Surrogate-model predictions

With ML-HSE06 hybrid DFT, we obtain for a Sr_Hf-Niᵢ pair in o-HfO₂ (space group Pca2₁) an association energy for Sr_Hf′′ + Niᵢ′′ -> (Sr_Hf-Niᵢ)′′′′ (positive means attraction) of -0.02 eV.
Calculations on vanadium substituting for silicon complexed with a chromium interstitial defect in 4H-CSi with ML-HSE06 hybrid DFT yield an association energy for vanadium_Si′ + Crᵢ• -> (vanadium_Si-Crᵢ)× (positive means attraction) of 1.61 eV.